Formula; Functional; Remark; Electron barrier from the first layer into the second [eV]
Ba0.5Sr0.5Sn0.5Ge0.5O3/BaxSr1−xTiO3 (x = 0.5) heterojunction, (001) orientation, at the in-plane lattice constant of Sr0.5Ca0.5HfO3; an ML model of a dielectric-dependent hybrid + spin-orbit coupling; this method failed a lab check; 1.09